Machine-learning estimates, not calculations

diamond cubic Si (space group Fd-3m), complex of Ag substituting for Si and a N atom occupying a Si site | ML-estimated HSE06 | binding energy (positive if they attract) (between neutral defects): 1.88 eV
ferroelectric orthorhombic HfO2, interstitial Fe atom and S at a site normally held by O side by side | ML-HSE06 | equilibrium binding energy at the conduction band's bottom: 0.49 eV
4H-SiC, B on C's site next to In on C's site | ML-predicted HSE06 | binding energy for B_C(0) + In_C(+2) → B_C–In_C(+2): 1.42 eV
alpha-GaN, B-on-Ga substitution with interstitial Cr as its nearest neighbour | surrogate HSE06 | binding energy associated with B_Ga(0) + Cr_i(+3) → B_Ga–Cr_i(+3): 1.28 eV
beta-Si3N4 (space group P63/m), V_N-K_i pair | ML-HSE06 | binding energy for v_N(0) + K_i(+1) → v_N–K_i(+1): 1.03 eV
zinc-blende GaAs (space group F-43m), As in place of one Ga atom paired with Hf substituting for Ga | ML-estimated HSE06 | binding energy when E_F lies at mid-gap: 0.05 eV
CuAu-I ordered InGaAs2 (space group P-4m2), N on the As site next to W substituting for In, an ordered alloy | ML-predicted HSE06 | binding energy evaluated at the valence band's top: -0.09 eV
C-type Y2O3, Na_i defect as a nearest neighbour of the Cl-on-O substitution | ML-HSE06 | binding energy associated with Cl_O(+1) + Na_i(+1) → Cl_O–Na_i(+2): -0.14 eV
HfZrO4 (space group Pc), B_Hf-Co_i pair, an ordered alloy | ML-predicted HSE06 | pair binding energy (B_Hf(-1) + Co_i(-1) → B_Hf–Co_i(-2)): 1.54 eV
β-Ga2O3, Ag on Ga's site next to interstitial Fe | surrogate HSE06 | binding energy (positive if they attract) (Ag_Ga(-2) + Fe_i(+1) → Ag_Ga–Fe_i(-1)): 1.23 eV
m-ZrO2, 1NN complex of Sb on the Zr sublattice with Sr on the Zr sublattice | ML-predicted HSE06 | binding energy (positive if they attract) (Sb_Zr(+1) + Sr_Zr(-2) → Sb_Zr–Sr_Zr(-1)): 0.64 eV
low quartz (SiO2), P_Si-Na_i complex | estimated HSE06 | binding energy (positive if they attract) (P_Si(+1) + Na_i(+1) → P_Si–Na_i(+2)): -1.29 eV